Surrogate-model predictions for known or invented materials (not simulated directly)

formula & theory & remark & mass per unit volume [g/cc] \\
\hline
glassy Hf$_{0.36}$Ta$_{0.26}$Si$_{0.23}$Nb$_{0.15}$O$_{x}$ & ML-r²SCAN+rVV10 & a learned potential made the glass & 6.34 \\
Si0.42La0.37Ca0.21OxNy glass (N/(N+O) = 0.3) & ML-r²SCAN+rVV10 & a learned potential made the glass & 4.45 \\